Machine-learning estimates, not calculations

1. beta-gallia in C2/m, substitutional tellurium on the oxygen site next to substitutional chlorine on the oxygen site: surrogate HSE pair binding energy (positive = bound) for Cl_O• + Te_O•• → (Cl_O-Te_O)••• -0.29 eV
2. 2H-molybdenum(IV) sulfide in P6₃/mmc, substitutional zirconium on the molybdenum site next to substitutional iron on the molybdenum site: ML-estimated HSE pair binding energy (positive = bound) for neutral pair from neutral constituents 0.14 eV
3. baddeleyite (zirconium oxide), lithium interstitial next to substitutional scandium on the zirconium site: estimated HSE (remark: shallow levels aren't counted) (+/0) defect level above the top of the valence band 0.39 eV
4. 4H-carborundum, carbon self-interstitial next to substitutional tantalum on the silicon site: ML-estimated HSE (remark: shallow levels aren't counted) (2+/+) defect level above the top of the valence band 0.74 eV
5. theta-aluminium oxide, substitutional carbon on the oxygen site next to substitutional bromine on the oxygen site: ML-HSE pair binding energy (positive = bound) for Fermi level in the middle of the gap 0.62 eV
6. α-quartz SiO2 in P3221, Be on Si's site next to C on O's site: estimated HSE pair binding energy (positive = bound) for Be_Si′′ + C_O′′ → (Be_Si-C_O)′′′′ -3.37 eV
7. zinc-blende SiGe in F-43m, As on Si's site next to C on Ge's site, an ordered alloy: ML-HSE pair binding energy (positive = bound) for As_Si• + C_Ge× + e⁻ → (As_Si-C_Ge)× 0.16 eV
8. wurtzite zinc(II) oxide, substitutional magnesium on the zinc site next to substitutional arsenic on the oxygen site: estimated HSE pair binding energy (positive = bound) for neutral pair from neutral constituents -0.11 eV
9. baddeleyite-type hafnium dioxide, substitutional tin on the hafnium site next to substitutional iodine on the oxygen site: ML-predicted HSE pair binding energy (positive = bound) for neutral pair from neutral constituents 1.26 eV
10. anatase TiO2 in I41/amd, C on Ti's site next to N on O's site: surrogate HSE pair binding energy (positive = bound) for C_Ti× + N_O′ → (C_Ti-N_O)′ 0.8 eV
11. wurtzite gallium(III) nitride in P6₃mc, chlorine interstitial next to substitutional barium on the gallium site: ML-HSE pair binding energy (positive = bound) for Ba_Ga• + Clᵢ• → (Ba_Ga-Clᵢ)•• 0.41 eV
12. cubic Y2O3 in Ia-3, P on O's site next to interstitial O: surrogate HSE (remark: shallow levels aren't counted) (+/−) defect level above the top of the valence band 3.33 eV
13. diamond cubic elemental silicon, chlorine interstitial next to a substitutional germanium atom: ML-HSE (remark: shallow levels aren't counted) (+/0) defect level above the top of the valence band 1.07 eV
14. sinoite (disilicon dinitride oxide), substitutional phosphorus on the silicon site next to substitutional indium on the silicon site: ML-predicted HSE (remark: shallow levels aren't counted) (0/2−) defect level above the top of the valence band 5.27 eV
15. zinc-blende GaAs in F-43m, interstitial Co next to interstitial H: surrogate HSE pair binding energy (positive = bound) for Fermi level in the middle of the gap 0.4 eV
16. monoclinic ordered Hf₀.₅Zr₀.₅O₂ in Pc, oxygen self-interstitial next to substitutional nitrogen on the oxygen site, ordered alloy: ML-HSE (remark: shallow levels aren't counted) (−/3−) defect level above the top of the valence band 2.69 eV